Surrogate-model predictions

According to ML-predicted HSE06, the F_O substitutional defect and interstitial Na side by side in zircon, ZrSiO4 has a charge-neutral pair binding energy of 2.08 eV.
According to ML-estimated HSE06, Be on Hf's site next to interstitial Cu in monoclinic HfO2 (P21/c) has an energy released by the reaction Be_Hf(-1) + Cu_i(+2) → Be_Hf–Cu_i(+1) of 2.49 eV.
According to ML-estimated HSE06 hybrid DFT, interstitial O next to interstitial vanadium (V, which isn't a vacancy) in beta-Ga2O3 (C2/m) has a complex binding energy (Oᵢ⁻² + vanadiumᵢ⁺² → (Oᵢ–vanadiumᵢ)⁰, > 0 is attractive) of 2.54 eV.
At the ML-estimated HSE06 level, substitutional In on the Ca site paired with a single As atom replacing Ca at nearest-neighbour distance in fluorite CaF2 shows a binding energy (positive if they attract) (As_Ca(-1) + In_Ca(+1) → As_Ca–In_Ca(0)) of 0.68 eV.